ML-DFT (r2SCAN) gives tetragonal Mg₂AgAu₄Zn (P4/mmm) a plasmonic quality −ε1/ε2 at 633 nm of 1.46.
ML-DFT (r2SCAN) gives tetragonal Sr₂Mg (P4/mmm) a plasmonic quality −ε1/ε2 at 633 nm of 1.14.
ML-DFT (r2SCAN) predicts that orthorhombic Fe₆Zn₅Si (Immm) has a plasmonic quality −ε1/ε2 at 633 nm of 0.24.
ML-DFT (r2SCAN) predicts that tetragonal Ba₅Sr₄In₁₇Rh₆ (P4̄2m) has a plasmonic quality −ε1/ε2 at 633 nm of 0.24.
ML-DFT (r2SCAN) predicts that tetragonal PdO₂ (palladium dioxide) (P4₂/mnm) has a plasmonic quality −ε1/ε2 at 633 nm of 0.03.
ML-DFT (r2SCAN) predicts that CaAg4In2 (R-3m) has a plasmonic quality −ε1/ε2 at 633 nm of 1.72.
ML-DFT (r2SCAN) predicts that hexagonal Li₄CuZnSi₂ (P6̄m2) has a plasmonic quality −ε1/ε2 at 633 nm of 0.00.
ML-DFT (r2SCAN) gives Y3Ir2In7 (Imma) a plasmonic quality −ε1/ε2 at 633 nm of 0.01.
ML-DFT (r2SCAN) gives monoclinic Mg₁₄HfZr (Pm) a plasmonic quality −ε1/ε2 at 633 nm of 0.78.
ML-DFT (r2SCAN) gives orthorhombic Mg₃Ag₂In₉ (Immm) a plasmonic quality −ε1/ε2 at 633 nm of 1.01.
ML-DFT (r2SCAN) gives hexagonal Cu₃Ru₂Si (P6₃/mmc) a plasmonic quality −ε1/ε2 at 633 nm of 0.21.
ML-DFT (r2SCAN) gives RhPtGa4 (P4/mmm) a plasmonic quality −ε1/ε2 at 633 nm of 2.19.
ML-DFT (r2SCAN) predicts that Y10In3Sn3 (P-62m) has a plasmonic quality −ε1/ε2 at 633 nm of 0.05.
ML-DFT (r2SCAN) gives tetragonal In₂GaSi₄Ge₂ (P4̄) a plasmonic quality −ε1/ε2 at 633 nm of 0.05.
ML-DFT (r2SCAN) gives monoclinic Zn₂InGa₉ (C2/m) a plasmonic quality −ε1/ε2 at 633 nm of 1.28.
ML-DFT (r2SCAN) predicts that MgZrRh2 (P63/mmc) has a plasmonic quality −ε1/ε2 at 633 nm of 0.07.
ML-DFT (r2SCAN) gives rhombohedral Sc₂BaAl (R3̄m) a plasmonic quality −ε1/ε2 at 633 nm of 0.13.
ML-r2SCAN+rVV10 gives LaPdCuSb2 (I-4m2) a plasmonic quality −ε1/ε2 at 633 nm of 0.07.
ML-DFT (r2SCAN) gives tetragonal Ti₂VNi₂Ge₅ (P4/mbm) a plasmonic quality −ε1/ε2 at 633 nm of 0.00.
ML-DFT (r2SCAN) predicts that Tc3Al2Si4 (C2) has a plasmonic quality −ε1/ε2 at 633 nm of 0.01.
ML-DFT (r2SCAN) gives ScAu3Bi4 (Pmm2) a plasmonic quality −ε1/ε2 at 633 nm of 0.37.
ML-DFT (r2SCAN) gives Ni7P (Fm-3m) a plasmonic quality −ε1/ε2 at 633 nm of 0.41.
ML-DFT (r2SCAN) predicts that Ba2Sr4CaScPd2 (P4/mmm) has a plasmonic quality −ε1/ε2 at 633 nm of 0.63.
ML-DFT (r2SCAN) predicts that tetragonal ScY₂In₂ (P4/mbm) has a plasmonic quality −ε1/ε2 at 633 nm of 0.36.